Surrogate-model predictions:

Calculations on BaMoO₃ (100) (Pm3̄m) on top of MgRh₂O₄ (100) (Fd3̄m) with ML-r²SCAN+rVV10 with HSE06 band edges (remark: this method failed a lab check) yield an electron barrier of 1.67 eV.
With ML-r²SCAN+rVV10 with HSE06 band edges, we obtain for NdGa₂ (0001) (P6/mmm) on top of InGaN₂ (010) (Pmc2₁) [wurtzite (10-10)] (remark: this method failed a lab check; 4f levels left out) an electron barrier of -0.08 eV.